Compound; Space group; Theory; Cohesive energy (E_coh) [eV atom⁻¹]
cadmium tellurite (CdTeO₃); Pnma; ML-r2SCAN+rVV10; 3.71
LaInTe₃; P4/mmm; ML-r2SCAN+rVV10; 3.92
La₂Rh₄CuPd₃; P4̄m2; ML-DFT (r2SCAN); 5.04
Sr3MgP; Pnma; ML-r2SCAN+rVV10; 2.80
BaV₂RuOF₁₄; I222; ML-DFT (r2SCAN); 4.64
SrAl₃Ag₆Sn₃; P3̄m1; ML-DFT (r2SCAN); 3.13
Ta₂NbRu; Fm3̄m; ML-DFT (r2SCAN); 7.44
CaZnGaGeN; P-1; ML-DFT (r2SCAN); 3.56
K₃YS₃; P2₁3; ML-r2SCAN+rVV10; 4.08
SrAu₃Si; P4/nmm; ML-DFT (r2SCAN); 3.95
Ta2HfSr3; P63/mmc; ML-DFT (r2SCAN); 4.16
Ba₃Ag₃Zn; C2/m; ML-DFT (r2SCAN); 2.53
Ra₂MnNb₃O₁₂; R3̄m; ML-DFT (r2SCAN); 6.12
BaCaTe₂; P6₃/mmc; ML-r2SCAN+rVV10; 4.29
CrCo₈Os₂Rh₃; R3̄m; ML-DFT (r2SCAN); 5.16
SrCo₅In₇; Imm2; ML-DFT (r2SCAN); 3.30